Machine-learning estimates, not calculations

When the YSe (100)/BiSe₂ (100) interface is calculated with ML-predicted r2SCAN+rVV10 (remark: this method failed a lab check: work of separation), the ideal work of separation is 1.81 J m-2.
When P4/mbm Mo3B2(201) on P63/m Ti3Se4(10-10) is calculated with ML-predicted r2SCAN+rVV10, the ideal work of separation is 2.14 J m-2.